According to ML-HSE06 + SOC, AlAs0.5625P0.4375/In0.25Al0.75As0.8125P0.1875 on GaAs(110) (remark: this method failed a lab check) has a valence band discontinuity ΔE_v (positive if higher in AlAs0.5625P0.4375) of -0.32 eV. At the ML-HSE06 + SOC level, a ZnSe0.8125Te0.1875/Zn0.5625Mg0.4375S0.0625Se0.6875Te0.25 heterostructure on a (001) Al0.3125Ga0.6875As substrate (remark: this method failed a lab check) shows a valence band discontinuity ΔE_v (positive if higher in ZnSe0.8125Te0.1875) of 0.14 eV. At the ML-HSE06 + SOC level, an In0.125Al0.875As/GaAs0.25P0.75 heterostructure on a (001) GaSb substrate (remark: this method failed a lab check) shows a valence band discontinuity ΔE_v (positive if higher in In0.125Al0.875As) of -0.38 eV. At the ML-HSE06 + SOC level, an Al0.875Ga0.125P0.8125Sb0.1875/gallium arsenide heterostructure on a (001) GaAs substrate (remark: this method failed a lab check) shows a valence band discontinuity ΔE_v (positive if higher in Al0.875Ga0.125P0.8125Sb0.1875) of -0.42 eV. According to ML-HSE06 + SOC, an AlP0.3125Sb0.6875/In0.1875Ga0.8125As heterostructure on a (110) GaAs substrate (remark: this method failed a lab check) has a valence band discontinuity ΔE_v (positive if higher in AlP0.3125Sb0.6875) of 0.29 eV. According to ML-HSE06 + SOC, a Cd0.6875Mg0.3125Se/Al0.125Ga0.875Sb heterostructure on a (001) Zn0.125Cd0.875Se substrate (remark: this method failed a lab check) has a valence band discontinuity ΔE_v (positive if higher in Cd0.6875Mg0.3125Se) of -1.72 eV. According to ML-HSE06 + SOC, an aluminum arsenide/GaAs0.125P0.875 heterostructure on a (001) GaAs substrate (remark: this method failed a lab check) has a valence band discontinuity ΔE_v (positive if higher in AlAs) of -0.34 eV. According to ML-HSE06 + SOC, an Al0.25Ga0.75Sb/In0.5Al0.5As0.5Sb0.5 heterostructure on a (001) GaSb substrate (remark: this method failed a lab check) has a valence band discontinuity ΔE_v (positive if higher in Al0.25Ga0.75Sb) of 0.39 eV. At the ML-HSE06 + SOC level, a Si0.875Sn0.125/Si0.09375Ge0.84375Sn0.0625 heterostructure on a (001) Si0.75Ge0.25 substrate (remark: this method failed a lab check) shows a valence band discontinuity ΔE_v (positive if higher in Si0.875Sn0.125) of -0.59 eV. At the ML-HSE06 + SOC level, an Al0.125Ga0.875N/In0.375Ga0.625N heterostructure on a (0001) ZnO substrate (remark: this method failed a lab check) shows a valence band discontinuity ΔE_v (positive if higher in Al0.125Ga0.875N) of -0.39 eV. According to ML-HSE06 + SOC, an In0.1875Ga0.8125As0.125Sb0.875/In0.5Al0.5As0.9375P0.0625 heterostructure on a (110) InP substrate (remark: this method failed a lab check) has a valence band discontinuity ΔE_v (positive if higher in In0.1875Ga0.8125As0.125Sb0.875) of 1.19 eV. According to ML-HSE06 + SOC, an Al0.125Ga0.875As0.375Sb0.625/In0.1875Ga0.8125As heterostructure on a (110) Ge substrate (remark: this method failed a lab check) has a valence band discontinuity ΔE_v (positive if higher in Al0.125Ga0.875As0.375Sb0.625) of 0.68 eV.